# Predictions of a model fitted to DFT

ML-r2SCAN with hybrid band edges run on amorphous InN/GaN (remark: a learned potential made the glass; this method failed a lab check) finished: conduction band offset (InN minus GaN) = -1.22 eV
ML-r2SCAN with hybrid band edges run on amorphous P0.8B0.2O2.3 on monolayer WSe2 (remark: a learned potential made the glass; this method failed a lab check) finished: conduction band offset (P0.8B0.2O2.3 minus WSe2) = 2.04 eV